Machine-learning estimates, not calculations

R-3c Al2O3(0001) on P212121 BeO2H2(101) | surrogate r²SCAN+rVV10 | W<sub>sep</sub> 1 J/m²
A15 Nb<sub>3</sub>Au(100) on rhombohedral Sb<sub>2</sub>Te<sub>3</sub>(0001) | surrogate r²SCAN+rVV10 (remark: this method failed a lab check: work of separation) | W<sub>sep</sub> 2.4 J/m²
tetragonal Cu<sub>2</sub>ZnGeSe<sub>4</sub>(101) on tetragonal GeO<sub>2</sub>(101) | surrogate r²SCAN+rVV10 | W<sub>sep</sub> 0.7 J/m²
orthorhombic SrRuO<sub>3</sub>(100) on hexagonal Hf(0001) | surrogate r²SCAN+rVV10 | W<sub>sep</sub> 4.5 J/m²
hexagonal Ta<sub>5</sub>N<sub>6</sub>(0001) on pyrite-type PdSb<sub>2</sub>(111) | surrogate r²SCAN+rVV10 | W<sub>sep</sub> 2.3 J/m²
L12 VIr<sub>3</sub>(100) on α-Ti<sub>3</sub>SiC<sub>2</sub>(0001) | surrogate r²SCAN+rVV10 | W<sub>sep</sub> 6.3 J/m²
Os(0001) on a Ti-terminated Ti<sub>2</sub>SnC(0001) substrate | surrogate r²SCAN+rVV10 (remark: this method has passed no lab check, and failed one on pairs that react) | W<sub>sep</sub> 5.7 J/m²
cubic RuAl(100) on tetragonal TiSb<sub>2</sub>(101) | surrogate r²SCAN+rVV10 | W<sub>sep</sub> 4.7 J/m²
cubic YB<sub>12</sub>(110) on rhombohedral Ca<sub>2</sub>PI(10-14) | surrogate r²SCAN+rVV10 (remark: this method failed a lab check: work of separation) | W<sub>sep</sub> 1.5 J/m²
P6/mmm LaZn5(10-10) on Pm-3m VTc(110) | surrogate r²SCAN+rVV10 | W<sub>sep</sub> 3.4 J/m²
Fm-3m GeTe(100) on F-43m ZnS(100) | surrogate r²SCAN+rVV10 | W<sub>sep</sub> 0.5 J/m²
L12 ThRh<sub>3</sub>(110) on tetragonal La<sub>2</sub>O<sub>2</sub>Te(103) | surrogate r²SCAN+rVV10 (remark: this method failed a lab check: work of separation) | W<sub>sep</sub> 1.9 J/m²